Machine-learning estimates, not calculations

* monoclinic HfO2 (space group P21/c), Li on Hf's site next to interstitial Mn: ML-hybrid DFT (HSE06) association energy (> 0 is attractive) for (Li_Hf–Mn_i)^1+ from Li_Hf^1- + Mn_i^2+ 4.36 eV
* α-aluminium oxide (space group R-3c), Hf_Al-Fe_Al pair: estimated hybrid DFT (HSE06) (remark: shallow levels aren't counted) (1−/2−) CTL below the CBM 0.68 eV